Estimates, from a fitted model

For each compound: ML-estimated linear thermal expansion coefficient [10⁻⁶/K]; ML-estimated heat of formation [eV/atom]; ML-estimated mean atomic volume [Å³]; ML-estimated Debye temperature [K]; ML-estimated polycrystalline bulk modulus [gigapascals]
GaBi3O6 is 11.2 -1.44 15.08 275 76
MgCuSe2 is 10.0 -0.78 21.9 233 59
Ag1 Mg1 P1 is 17.2 -0.42 17.99 324 76
Hf2SiSe (P63/mmc) is 9.3 -1.12 18.68 333 138
Ce1 S3 Tl1 Zn1 is 12.9 -1.44 24.9 219 40.9
Ba3N4 is 20.1 -0.64 22.1 221 39.6
Na0.94Ti0.56Ni0.44O2 is 12.7 -2.40 10.83 557 116
Sn0.75In0.25 is 21.8 -0.06 26.8 156 46.6
Er1 O10 Sm3 Sr4 is 10.7 -3.50 16.11 381 106
Er0.3Ni2.8Co1.2As12 is 10.5 -0.25 17.35 360 115
Hf2 Lu2 O7 is 8.6 -3.80 12.70 444 175
Zr0.8835Ga0.0465Se2 is 13.3 -1.44 24.9 219 37.7
Be3As2 is 11.1 -0.28 14.31 495 83
Cd1 S3 Se1 is 13.8 -0.31 23.4 216 32.9
LaTa0.81Mg0.19O3 is 8.5 -3.40 13.09 397 160
Fe9 Si1 is 11.6 -0.11 11.70 447 153
Cd0.82Mg0.18 is 28.2 -0.03 21.4 195 47.6
Hf2 N1 Si1 (#194) is 7.9 -1.28 14.66 377 203
Cu3 O10 V2 Zr1 is 5.1 -2.07 12.76 397 81
Fe1 Ge1 S3 (#15) is 12.7 -0.53 19.57 284 40.1
Co0.97V0.03 is 12.9 0.01 11.18 453 183
Fe2N0.5978O0.0382Cl0.204 is 13.4 -0.19 11.37 365 146
CdTe0.9S0.1 (#216) is 5.0 -0.52 32.4 160 43.5
MgSiS0.24O2.76 is 7.4 -3.07 12.31 683 121